Machine-learning estimates, not calculations

1. Pt3Ge(112) [I4/mcm] on a PbTe(110) [Fm-3m] substrate: ML-predicted r2SCAN+rVV10 (remark: this method failed a lab check: work of separation) ideal work of separation (W_sep) 1.5 J m⁻²
2. NaI(100) [Fm-3m] on a HfSe2(0001) [P-3m1] substrate: ML-predicted r2SCAN+rVV10 ideal work of separation (W_sep) 0.2 J m⁻²
3. NiTiO3(0001) [R-3] on a SrMg2Bi2(0001) [P-3m1] substrate: ML-predicted r2SCAN+rVV10 ideal work of separation (W_sep) 2 J m⁻²
4. PaAs(100) [Fm-3m] on a MoO2(010) [P2_1/c] substrate: ML-predicted r2SCAN+rVV10 ideal work of separation (W_sep) 2.2 J m⁻²